Estimated by a model fitted to DFT

| Formula | Method | Remark | Interfacial work of separation [J m-2] |
|---|---|---|---|
| film of Bi$_2$Ru$_2$O$_7$(110) on SrF$_2$(110) | ML-r2SCAN+rVV10 | this method failed a lab check: work of separation | 0.82 |
| film of IrSi(010) on TaC(100) | ML-r2SCAN+rVV10 | - | 2.48 |
| film of TiO(20-1) on fcc Co(111) | ML-r2SCAN+rVV10 | - | 3.49 |
| film of TaRu(110) on PdGe(111) | ML-r2SCAN+rVV10 | - | 3.48 |
| film of Sr$_2$Nb$_5$O$_9$(001) on IrAs$_3$(100) | ML-r2SCAN+rVV10 | this method failed a lab check: work of separation | 1.5 |
| film of AlB$_2$(0001) on SrTa$_2$O$_6$(001) | ML-r2SCAN+rVV10 | this method failed a lab check: work of separation | 1.24 |
| film of Mo(111) on Al(111) | ML-r2SCAN+rVV10 | - | 3.96 |
| film of NaF(100) on AgInTe$_2$(110) | ML-r2SCAN+rVV10 | - | 0.23 |
| film of Ta$_4$AlC$_3$(0001) on LaRu$_2$(100) | ML-r2SCAN+rVV10 | - | 4.14 |
| Pbam Ru5Si3(100) on Pm-3m NiAl(110) | ML-r2SCAN+rVV10 | - | 3.81 |
| CuZn(110) deposited on Ta-ended Ta$_2$AlC(0001) | ML-r2SCAN+rVV10 | this method has passed no lab check, and failed one on pairs that react | 3.95 |
| film of CaMg$_2$Sb$_2$(0001) on RbTbS$_2$(10-11) | ML-r2SCAN+rVV10 | - | 0.51 |
| film of tetragonal MoO$_2$(100) on As$_2$Te$_3$(001) | ML-r2SCAN+rVV10 | this method failed a lab check: work of separation | 0.32 |
| film of NiSi$_3$P$_4$(100) on hexagonal BN(0001) | ML-r2SCAN+rVV10 | - | 0.24 |
| film of cubic SrZrO$_3$(110) on SnF$_3$(100) | ML-r2SCAN+rVV10 | - | 1.34 |
| Fm-3m YN(100) on Fm-3m RbBr(100) | ML-r2SCAN+rVV10 | - | 0.31 |
| Cu(111) deposited on Hf-ended SrHfO$_3$(010) | ML-r2SCAN+rVV10 | this method failed a lab check: a work of adhesion's change between two substrates | 1.18 |
| Fm-3m Ir(100) on Ibam SiSe2(010) | ML-r2SCAN+rVV10 | this method failed a lab check: work of separation | 2.39 |
| film of cubic GeTe(100) on GaS(0001) | ML-r2SCAN+rVV10 | - | 0.28 |
| film of NaYS$_2$(10-14) on Bi$_2$OS$_2$(001) | ML-r2SCAN+rVV10 | - | 0.81 |
| film of IrGe(101) on Co$_2$FeAl(111) | ML-r2SCAN+rVV10 | - | 3.82 |
| film of Hf$_5$Te$_4$(100) on Na$_2$S(110) | ML-r2SCAN+rVV10 | this method failed a lab check: work of separation | 0.31 |
| film of CuTe(001) on AgTcO$_4$(101) | ML-r2SCAN+rVV10 | this method failed a lab check: work of separation | 0.45 |
| film of TiSe$_2$(0001) on Cu$_3$Sn(100) | ML-r2SCAN+rVV10 | - | 0.7 |